Estimates from a network trained on simulations (not calculations).

formula  symmetry  functional  Abbe's number
Cs2TlVBr6  Fm-3m  ML-r²SCAN+U+rVV10 shifted to the HSE06 gap  13.9
monoclinic C₅H₁₄PClO₄  P2₁, #4  ML-r²SCAN+rVV10 shifted to the HSE06 gap  71
rhombohedral Rb₃Bi₃CeS₈  R-3m, #166  ML-r²SCAN+rVV10 shifted to the HSE06 gap  7.9
orthorhombic SrSn₂O₃  Pcca, #54  ML-r²SCAN shifted to the HSE06 gap  10.6
orthorhombic K₂PuF₆  Immm, #71  ML-r²SCAN shifted to the HSE06 gap  67
monoclinic Sr₂HoAs₃W₂O₁₆  P2, #3  ML-r²SCAN shifted to the HSE06 gap  27.6
rhombohedral Zn₃Al₇O₁₃Br  R3c, #161  ML-r²SCAN shifted to the HSE06 gap  59.4
monoclinic CsKPuCl₆  P2₁, #4  ML-r²SCAN+rVV10 shifted to the HSE06 gap  21.5